# ML estimates for known or invented materials (not first-principles results)

- RbUCl₄ (space group C2/c, No. 15): ML-r2SCAN+U shifted to the HSE06 gap direct absorption at 589 nm 4.3 per μm